Properties predicted by machine learning for real and hypothetical materials (not simulated directly)

a-ZrO2 with a crystalline Ti overlayer, interfacial oxygen 7 nm⁻² by ML-r2SCAN (remark: a learned potential made the glass) => unrelaxed work of separation 4.06 J/m²